Estimated by a model fitted to DFT

Calculations on B replacing a Si atom paired with interstitial Cl in diamond cubic Si [Fd-3m] with surrogate HSE06 yield a neutral complex dissociation energy of 1.84 eV.
With estimated HSE06, we obtain for substitutional vanadium adjacent to a F interstitial defect in Ge a binding energy (positive if they attract) (vanadium_Ge(-1) + F_i(-1) → vanadium_Ge–F_i(-2)) of 0.17 eV.
Calculations on the first-neighbour pair formed by Be occupying one Zr site and a single Hf atom replacing Zr in monoclinic ZrO2 with ML-predicted HSE06 yield a binding energy associated with Be_Zr(0) + Hf_Zr(0) → Be_Zr–Hf_Zr(0) of 0.09 eV.
With ML-estimated HSE06, we obtain for the Cu_Mg-Ga_Mg pair in rock-salt MgO a binding energy (attraction positive) for Cu_Mg(0) + Ga_Mg(+1) → Cu_Mg–Ga_Mg(+1) of 0.11 eV.
With estimated HSE06, we obtain for O on Si's site next to interstitial C in zinc-blende SiGe (an ordered alloy) a charge-conserving binding energy for O_Si(0) + C_i(-1) → O_Si–C_i(-1) of 2.25 eV.
Calculations on an extra H atom between lattice sites directly beside the Sn-on-Mo substitution in molybdenite (MoS2) [P63/mmc] with estimated HSE06 yield a neutral complex dissociation energy of 1.49 eV.
With surrogate HSE06, we obtain for Be substituting for In in the first coordination shell of substitutional Be on the In site in bixbyite In2O3 [Ia-3] a complex binding energy with E_F at mid-gap of 0.64 eV.
With ML-predicted HSE06, we obtain for the nearest-neighbour pair of Zr on the Si sublattice and one Fe atom in an interstitial position in α-quartz SiO2 a pair binding energy at total charge 0 of 0.5 eV.
With ML-HSE06, we obtain for Be at a site normally held by C adjacent to the Al_C substitutional defect in 4H-SiC a binding energy (positive if they attract) (Fermi level at the valence band's top) of 1.35 eV.
Calculations on the Sc_Ti-V_O complex in rutile TiO2 with ML-estimated HSE06 yield a E_B (neutral) of 2.86 eV.
With surrogate HSE06, we obtain for the V_Hf-K_i pair in monoclinic HfO2 [P21/c] an equilibrium binding energy at the host's own trapped hole's level of 1.61 eV.
Calculations on Mg occupying one Al site directly beside a single Sr atom replacing Al in θ-Al2O3 with ML-HSE06 yield a binding energy (positive if they attract) (Fermi level at the conduction band's bottom) of -0.46 eV.
Calculations on F on Se's site next to Ga on Zn's site in zinc-blende ZnSe with ML-estimated HSE06 yield an energy lowering upon pairing, F_Se(-1) + Ga_Zn(+1) → F_Se–Ga_Zn(0) of 1.12 eV.
Calculations on substitutional La on the Ga site and substitutional C on the O site side by side in β-Ga2O3 with estimated HSE06 yield a binding energy (positive if they attract) (C_O(+2) + La_Ga(0) → C_O–La_Ga(+2)) of 0.35 eV.
With ML-HSE06, we obtain for the nearest-neighbour configuration of P at a site normally held by Ga and O on the N sublattice in wurtzite GaN [P63mc] a fixed-charge binding energy (q = +1) of 0.97 eV.
Calculations on the Nb-on-Al substitution adjacent to Li at an interstitial site in wurtzite AlN with ML-HSE06 yield a binding energy (positive if they attract) (Nb_Al(-2) + Li_i(+1) → Nb_Al–Li_i(-1)) of 2.04 eV.
Calculations on interstitial O adjacent to Te on the P sublattice in zinc-blende InP with estimated HSE06 yield a Fermi-level-dependent binding energy at the conduction band's bottom of -0.01 eV.
Calculations on the La-on-Zr substitution adjacent to the P_O substitutional defect in Hf0.5Zr0.5O2 in hafnia's polar orthorhombic form, with Hf and Zr in alternate (001) planes with ML-HSE06 yield an energy lowering upon pairing, La_Zr(-1) + P_O(+5) → La_Zr–P_O(+4) of 1.21 eV.
With ML-HSE06, we obtain for Al on In's site next to Li on Zn's site in crystalline InGaZnO4, with Ga and Zn ordered in rows a binding energy of the +1 complex of 0.15 eV.
With surrogate HSE06, we obtain for indium replacing a gallium atom beside chlorine replacing an arsenic atom in zinc-blende GaAs a neutral complex dissociation energy of 0.42 eV.
With ML-HSE06, we obtain for F in place of one O atom next to a Co atom at an interstitial site in quartz-type GeO2 a neutral binding energy of 3.27 eV.
Calculations on In on C's site next to P on C's site in diamond with ML-HSE06 yield a binding energy (positive if they attract) (Fermi level at mid-gap) of -0.55 eV.
Calculations on the Ba_Be-V_O complex in wurtzite BeO with ML-HSE06 yield a charge-conserving binding energy for Ba_Be(0) + v_O(-2) → Ba_Be–v_O(-2) of 4.22 eV.
Calculations on B on Si's site next to Sn on Hf's site in hafnon, HfSiO4 with ML-predicted HSE06 yield a stabilization energy of the pair in B_Si(-1) + Sn_Hf(-2) → B_Si–Sn_Hf(-3) of -0.41 eV.
With ML-predicted HSE06, we obtain for a nearest-neighbor pair of selenium on the oxygen site and iodine replacing an oxygen atom in bixbyite Sc2O3 a E_B (neutral) of 0.52 eV.
With ML-HSE06, we obtain for the first-neighbour pair formed by one Ga atom in place of a host Si atom and the Ca_Si substitutional defect in β-Si3N4 a binding energy of the 0 complex of 0.82 eV.
Calculations on an As_La substitution next to a fluorine interstitial in rhombohedral LaAlO3 with surrogate HSE06 yield a binding energy (Fermi level at the valence band's top) of 0.35 eV.
Calculations on the nearest-neighbour configuration of the Fe_i defect and the S_O substitutional defect in wurtzite ZnO with ML-HSE06 yield a binding energy (positive if they attract) (S_O(0) + Fe_i(+3) → S_O–Fe_i(+3)) of 0.14 eV.
With surrogate HSE06, we obtain for a single Ti atom replacing Ga and one Lu atom in place of a host Ga atom side by side in zinc-blende GaP a pair binding energy (Lu_Ga(0) + Ti_Ga(0) → Lu_Ga–Ti_Ga(0)) of 0.11 eV.